| Crystal | Symmetry | Theory | Birefringence |
|---|---|---|---|
| ScTaTiO6 | P42nm | ML-HSE06 | 0.126 |
| MgNi2O3(O2) | Pmmn | ML-HSE06 | 0.758 |
| NiCoTa4O12 | Immm | ML-HSE06 | 0.102 |
| Li3Mg2NbO6 | Fddd | ML-r²SCAN | 0.070 |
| HfSn3O8 | R3m | ML-HSE06 | 0.069 |
| BaAlGeN3 | P21 | ML-HSE06 | 0.061 |
| Ba2RhVO6 | P63/mmc | ML-r²SCAN | 0.323 |
| FeCrS3 | P-1 | ML-r2SCAN and r2SCAN+rVV10 | 0.788 |
| BaMg3Zr4O12 | Pm | ML-r²SCAN | 0.037 |
| Na3AlP2 | Ibam | ML-HSE06 | 0.201 |
| Ni2Ga2O5 | P2 | ML-HSE06 | 0.028 |
| SnNi3O7 | R-3 | ML-HSE06 | 0.601 |
| Zn5CrS6 | C2/m | ML-HSE06 | 0.063 |
| BiAlCrO6 | P42nm | ML-HSE06 | 0.126 |
| Mg2HfZrO6 | P-3 | ML-r2SCAN, of the electrons alone, at long wavelengths | 0.063 |
| KBeI3 | Pnma | ML-r2SCAN+U+rVV10 and PBEsol+U | 0.051 |
| Cr2Te4O11 | P21 | ML-r²SCAN | 0.126 |
| La12Te9H11C20N9 | C2/m | ML-r2SCAN and r2SCAN+rVV10 | 0.414 |
| NaSrFeO3 | Cmce | ML-r2SCAN+U and HSE06 | 0.065 |
| GdNbO2(SeO3)2 | Cmce | ML-HSE06 | 0.193 |
| barium orthogermanate (Ba2GeO4) | Pnma | ML-r2SCAN0, of the electrons alone, at long wavelengths | 0.031 |
| SrTa3O8 | P21/c | ML-r2SCANh, of the electrons alone, at long wavelengths | 0.497 |
| MnIn(AlO3)2 | P-1 | ML-HSE06 | 0.172 |
| Mg3Fe4Mo6O24 | P-1 | ML-HSE06 | 0.102 |
| Ca2Gd2O5 | Cmcm | ML-HSE06 | 0.050 |
| Zn2TeS | I-42d | ML-HSE06 | 0.009 |
| palladium(II) fluoride (PdF2) | P212121 | ML-HSE06 | 0.141 |
| MgAuTeI | Pmc21 | ML-HSEsol, of the electrons alone, at long wavelengths | 0.340 |
| BaYGe2BrN4 | P63 | ML-r²SCAN | 0.045 |
| SrNiPbO6 | P312 | ML-r2SCAN+U | 0.666 |
| CdGa4P4S | R3m | ML-HSE06 | 0.032 |
| Tm2MgAl2S6 | Pnma | ML-r²SCAN | 0.097 |